Q: What does ML-r²SCAN give for tetragonal BeSiN₂(103) (I-42d)?
A: The surface energy σ is 3.23 J m⁻².

Q: What does ML-r2SCAN with HSE06 band edges give for La₃Se₄ deposited on AlGaN₂ (000-1) (remark: this method failed a lab check)?
A: The electron injection barrier is 2.18 eV.

Task: estimate the ML-r2SCAN+rVV10 result for orthorhombic V₂WO₈(100) (Cmm2).
Answer: VBM depth below vacuum 7.88 eV

Q: What does ML-r²SCAN give for a neutral Al vacancy in hexagonal Mn₂AlN (P6₃/mmc) (under aluminum-rich conditions)?
A: The formation energy E_f is 1.98 eV.

Task: estimate the ML-r2SCAN+U result for tetragonal CaCuF₄ (I4/mcm).
Answer: ΔHf -3.10 eV atom⁻¹

Task: estimate the ML-r2SCAN+rVV10 result for GeAs2O7 (C2) (remark: without LO-TO splitting).
Answer: top zone-centre optical mode 984 cm⁻¹

Task: estimate the ML-r²SCAN result for orthorhombic HoGaZn₂(103) (Immm).
Answer: surface energy σ 1.22 J m⁻²

Q: What does ML-r2SCAN+rVV10 give for a-Si₂₆.₅B₅P₄.₃O₅₀.₁N₁₄.₁ (remark: a learned potential made the glass)?
A: The formation energy is -2.36 eV atom⁻¹.